Rough figures, taken from calculations and perturbed at random.

If you need the unrelaxed work of adhesion for a-HfSiO4 with a crystalline W3TiN4 overlayer, with 2 O/nm² at the interface (remark: a learned potential made the glass), approximate DFT (r2SCAN) gives about 1.8 J/m^2.
The value we adopt for the approximate DFT (r2SCAN) unrelaxed work of adhesion of crystalline Nb3MoN4 on amorphous ZrO2 with 7 O/nm² between them (remark: a learned potential made the glass) is about 4.09 J/m^2.
Applied to the Co(0001)/1L-PtTe2 contact, approximate r²SCAN+rVV10 gives the rigid work of separation as 1.37 J/m^2.
The entry for the Bi(01-12)/1L-MoS2 contact records the approximate r²SCAN+rVV10 rigid work of separation as about 0.07 J/m^2.
The approximate r²SCAN+rVV10 result for the rigid work of separation of the Os(10-10)/1L-MoSi2N4 contact is 1.46 J/m^2.
As for a-HfO2 with a largely disordered Hf3Os overlayer, with 2 O/nm² at the interface (remark: a learned potential made the glass), the unrelaxed work of adhesion with approximate DFT (r2SCAN) comes out at 3.64 J/m^2.
With the approximate r²SCAN+rVV10 functional, the rigid work of separation for the Cu(110)/1L-GaSe contact works out to about 0.41 J/m^2.
Approximate r²SCAN+rVV10 puts the rigid work of separation for the Pt3Sn(111)/1L-SnO contact at about 2.3 J/m^2.
System: a-Al2O3 with a crystalline Pd3Ru overlayer, with 4.5 O/nm² at the interface (remark: a learned potential made the glass); functional: approximate DFT (r2SCAN); unrelaxed work of adhesion: 1.5 J/m^2.
Modelling a-HfO2 with an AlRh overlayer (remark: a learned potential made the glass) with approximate DFT (r2SCAN), one finds that the unrelaxed work of adhesion is about 1.90 J/m^2.
Entry for crystalline Ir on amorphous Al2O3 (remark: a learned potential made the glass): approximate DFT (r2SCAN) unrelaxed work of adhesion = about 2.3 J/m^2.
The unrelaxed work of adhesion that approximate DFT (r2SCAN) assigns to a-ZrO2 with a crystalline MoNb overlayer (remark: a learned potential made the glass) is about 2.8 J/m^2.
For a-ZrO2 with a crystalline Mo overlayer, with 4.5 O/nm² at the interface (remark: a learned potential made the glass), the approximate DFT (r2SCAN) unrelaxed work of adhesion is about 2.36 J/m^2.
Next is the Ru(10-10)/1L-MoS2 contact, where approximate r²SCAN+rVV10 puts the rigid work of separation at 2.0 J/m^2.
